{"formula": "PtTe on ZnSe(001)", "xc": "ML-r²SCAN", "interfacial energy σ [J/m^2]": 0.69}
{"formula": "ZrPd3/AlN(10-10) Schottky junction", "xc": "ML-r²SCAN", "interfacial energy σ [J/m^2]": 2.09}
{"formula": "Pt2Ge/AlN(0001) Schottky junction", "xc": "ML-r²SCAN", "interfacial energy σ [J/m^2]": 1.63}
{"formula": "Rh2Ge on InAs(001)", "xc": "ML-r²SCAN", "interfacial energy σ [J/m^2]": 0.77}
{"formula": "PtSi on O-terminated diamond(111)", "xc": "ML-r²SCAN", "interfacial energy σ [J/m^2]": -4.16}
{"formula": "Li/6H-SiC(0001) Schottky junction", "xc": "ML-r²SCAN", "interfacial energy σ [J/m^2]": 1.21}
{"formula": "Sc2Pt/CdTe(001) Schottky junction", "xc": "ML-r²SCAN", "interfacial energy σ [J/m^2]": -0.23}
{"formula": "YZn on 3C-SiC(110)", "xc": "ML-r²SCAN", "interfacial energy σ [J/m^2]": 1.50}
{"formula": "LaRu2/diamond(110) Schottky junction", "xc": "ML-r²SCAN", "interfacial energy σ [J/m^2]": 3.40}
{"formula": "La/Ga2AsSb(001) Schottky junction", "xc": "ML-r²SCAN", "interfacial energy σ [J/m^2]": -3.80}
{"formula": "LaRu2/AlP(001) Schottky junction", "xc": "ML-r²SCAN", "interfacial energy σ [J/m^2]": -0.95}
{"formula": "Na/F-terminated diamond(110) Schottky junction", "xc": "ML-r²SCAN", "interfacial energy σ [J/m^2]": -5.26}
{"formula": "RhPb2 on InAs(001)", "xc": "ML-r²SCAN", "interfacial energy σ [J/m^2]": 0.52}
{"formula": "Cr3Ge on SiGe(001)", "xc": "ML-r²SCAN", "interfacial energy σ [J/m^2]": 1.66}
{"formula": "V2H/AlAs(110) Schottky junction", "xc": "ML-r²SCAN", "interfacial energy σ [J/m^2]": 1.14}
{"formula": "TaV2/SiGe(001) Schottky junction", "xc": "ML-r²SCAN", "interfacial energy σ [J/m^2]": 0.25}